# Approximate values from a learned model for known or invented materials (not calculations)

We ran ML-HSE06 + spin-orbit coupling on the interface of Hg0.3125Mg0.6875Se0.125Te0.875 with ZnCdTe (Zn fraction 0.3125) on CdTe(001) (remark: this method failed a lab check) and found that its valence band lineup (Hg0.3125Mg0.6875Se0.125Te0.875 measured from Zn0.3125Cd0.6875Te) is -0.31 eV.
When La2YCu3Ge9 (space group P-4m2) is calculated with ML-DFT-r2SCAN, the estimated E_g is 0.00 eV.
We ran ML-r2SCAN+rVV10 with HSE06 band edges on Bi(0001) deposited on LaPO4(010) and found that its Φ_Bn is 3.68 eV.
When amorphous Ba-doped TiO2 (17 cation % Ba) is calculated with ML-r2SCAN+rVV10 (remark: a learned potential made the glass), the mass density is 4.26 g/cm³.
When TiAg5Te3Au3S12 (space group P21/c) is calculated with ML-DFT-HSE06, the electronic part of the relative permittivity (ε_el) is 7.79.
We ran ML-r2SCAN+rVV10 on a-IGTO (Sn:In:Ga = 62:24:14) (remark: a learned potential made the glass) and found that its E is 124 GPa.
We ran ML-DFT-r2SCAN on crystalline Ta3NbC4 in contact with a-HfO2 (remark: a learned potential made the glass) and found that its unrelaxed work of separation is 1.88 J/m2.
We ran an ML model of a learned potential on amorphous gallium-silicon-tellurium-selenium (51 at.% Ga, 17 at.% Si, 12 at.% Te and 20 at.% Se) and found that its mass density is 4.63 g/cm³.